crystal, case, theory, E_sol relative to the pure solute element [eV]
fcc magnesium, dilute Al impurity, ML-r2SCAN, -0.05